All results below come from a machine-learned surrogate that estimates what the named method would give; none is a calculation or measurement. Some random noise has been added.

When the nearest-neighbour configuration of the P monovacancy and one Zr atom in place of a host Ga atom in zinc-blende GaP is treated with ML-HSE06, the pair binding strength (energy by which the neutral pair lies below its separate neutral constituents) is 1.6 eV.
System: an interstitial Ti atom as a nearest neighbour of H at a site normally held by N in bulk hexagonal BN; functional: ML-HSE06; binding energy (energy released when two neutral defects form a neutral pair): about 4.0 eV.
The ML-HSE06 functional places the pair binding energy (neutral charge states, negative if unbound) for Be occupying one Si site as a nearest neighbour of the Mn-on-Si substitution in HfSiO4 at 1.8 eV.
Applied to the Eu/SiGe(001) interface with Ti at an interstitial site (remark: an idealized interface), ML-r2SCAN gives the best-site segregation energy as -1.2 eV.
For Si3N4(10-10) (β-silicon nitride structure) covered first with H at a coverage of 1/3 ML and then with Ru(0001) (remark: this method failed its lab check), the work of separation after relaxation expected from ML-r2SCAN+rVV10 is about 1.7 J/m2.
The association energy (energy released on pairing, with all species neutral) that ML-HSE06 assigns to the Zn_Si substitutional defect with a single Cd atom replacing Si as its nearest neighbour in Si (Fd-3m) is about 1.5 eV.
For Ag(111) on HfO2(111) (baddeleyite structure) with a sheet density of 6.2e14 F atoms per cm² between them (remark: this method failed a lab check: a work of adhesion's change between two substrates), ML-r2SCAN+rVV10 gives the relaxed work of adhesion as 1.9 J/m2.
